Rough figures, taken from calculations and perturbed at random

{"compound": "Hf0.5Zr0.5O2 in hafnia's polar orthorhombic form, with Hf and Zr in alternate (001) planes", "system": "Y occupying one Hf site adjacent to Sr at a site normally held by Hf", "method": "approximate HSE06", "remark": "the host may rearrange around Sr_Hf–Y_Hf(+1); the host may rearrange around Sr_Hf(+1)", "association energy for Sr_Hf(+1) + Y_Hf(0) → Sr_Hf–Y_Hf(+1) [eV]": -0.08}
{"compound": "m-HfO2", "system": "interstitial copper beside barium substituting for hafnium", "method": "approximate HSE06", "transition level above valence band (+2/+1) [eV]": 1.03}
{"compound": "wurtzite GaN", "system": "S on N's site next to interstitial N", "method": "approximate HSE06", "neutral complex dissociation energy [eV]": 1.26}
{"compound": "silicon", "system": "nearest-neighbour configuration of the Zn_Si substitutional defect and As substituting for Si", "method": "approximate HSE06", "energy gain upon As_Si(+1) + Zn_Si(-1) → As_Si–Zn_Si(0) [eV]": 1.32}
{"compound": "wurtzite AlN", "space_group": "P63mc", "system": "Ca replacing an Al atom beside Ca replacing an Al atom", "method": "approximate HSE06", "complex binding energy for total charge +1 [eV]": 0.09}
{"compound": "bixbyite Sc2O3", "system": "interstitially diffusing Au in the +1 charge state", "method": "approximate HSE06", "kinetic barrier to long-range diffusion (in all three dimensions) [eV]": 1.26}
{"compound": "zinc-blende GaP", "system": "complex of Mg on the Ga site and Zn substituting for Ga", "method": "approximate HSE06", "pair binding energy at total charge -2 [eV]": -0.34}
{"compound": "alpha-quartz SiO2", "space_group": "P3221", "system": "nearest-neighbour pair of As at a site normally held by Si and the V_O defect", "method": "approximate HSE06", "thermodynamic 0/-1 level above the valence band [eV]": 5.93}
{"compound": "h-BN", "space_group": "P63/mmc", "system": "Si-on-B substitution in the first coordination shell of the B vacancy", "method": "approximate HSE06", "remark": "v_B can rearrange into a lower defect", "binding energy of the pair in charge state 0 [eV]": 2.38}
{"compound": "hafnon, HfSiO4", "system": "one P atom in place of a host Si atom and substitutional N on the O site side by side", "method": "approximate HSE06", "transition level above valence band (0/-2) [eV]": 6.78}
{"compound": "3C-SiC", "space_group": "F-43m", "system": "O-on-C substitution directly beside an interstitial H atom", "method": "approximate HSE06", "binding energy when E_F lies at mid-gap [eV]": 0.42}
{"compound": "bulk 2H-MoS2", "system": "nearest-neighbor pair of Se replacing a S atom and Nb substituting for Mo", "method": "approximate HSE06", "binding energy (positive if they attract) (Nb_Mo(-1) + Se_S(0) → Nb_Mo–Se_S(-1)) [eV]": 0.27}
{"compound": "tetragonal SrTiO3", "space_group": "I4/mcm", "system": "La_Sr-Sc_Ti complex", "method": "approximate HSE06", "remark": "sensitive to the host's soft mode; the perfect host can distort, which the reference lacks", "charge-neutral pair binding energy [eV]": 2.63}
{"compound": "β-Si3N4", "system": "one Mg atom in place of a host Si atom as a nearest neighbour of P at a site normally held by Si", "method": "approximate HSE06", "0/-1 charge-state transition energy above the VBM [eV]": 0.68}
{"compound": "anatase TiO2", "space_group": "I41/amd", "system": "Mg on the Ti sublattice paired with substitutional Mg on the Ti site at nearest-neighbour distance", "method": "approximate HSE06", "binding energy (Fermi level at the conduction band's bottom) [eV]": -0.31}
{"compound": "cubic Y2O3", "space_group": "Ia-3", "system": "complex of F occupying one O site and a single F atom replacing O at nearest-neighbour separation", "method": "approximate HSE06", "position of the -1/-2 level above the VBM [eV]": 4.83}
{"compound": "In0.5Ga0.5As, with In and Ga in alternate (001) planes (the real alloy is mostly random)", "system": "first-neighbour pair formed by a vacant Ga site and S occupying one As site", "method": "approximate HSE06", "remark": "S_As–v_Ga(0) may not be converged; v_Ga can rearrange into a lower defect", "binding energy (positive if they attract) (S_As(+1) + v_Ga(-1) → S_As–v_Ga(0)) [eV]": 0.81}
{"compound": "diamond-cubic Ge", "space_group": "Fd-3m", "system": "In substituting for Ge with a single S atom replacing Ge as its nearest neighbour", "method": "approximate HSE06", "fixed-charge binding energy for In_Ge(-1) + S_Ge(+2) → In_Ge–S_Ge(+1) [eV]": 1.17}
{"compound": "α-quartz GeO2", "space_group": "P3121", "system": "P on Ge's site next to a vacancy of Ge", "method": "approximate HSE06", "remark": "the host may rearrange around P_Ge–v_Ge(+1); the host may rearrange around P_Ge–v_Ge(0); P_Ge–v_Ge can rearrange into a lower defect", "charge transition level (+1/0) below the conduction band minimum [eV]": 2.49}
{"compound": "β-Ga2O3", "system": "Fe on Ga's site next to S on O's site", "method": "approximate HSE06", "remark": "Fe_Ga–S_O(+4) may not be converged", "thermodynamic charge transition level (+4/+2) from the valence band [eV]": 1.71}
{"compound": "ZnSe", "system": "interstitially diffusing In [+3], zinc-blende", "method": "approximate HSE06", "activation energy for migration (in all three dimensions) [eV]": 1.71}
{"compound": "diamond", "system": "Ge at a C site next to a vacancy on the C site", "method": "approximate HSE06", "binding energy with the Fermi level at the valence band's top [eV]": 5.25}
{"compound": "zinc-blende ZnS", "space_group": "F-43m", "system": "Al on Zn's site next to Al on Zn's site", "method": "approximate HSE06", "ε(+2/0) above the valence band maximum [eV]": 3.34}
{"compound": "zinc-blende GaAs", "system": "oxygen on the arsenic site paired with a hydrogen interstitial", "method": "approximate HSE06", "remark": "the host may rearrange around O_As(-1)", "binding energy with the Fermi level at the conduction band's bottom [eV]": 1.11}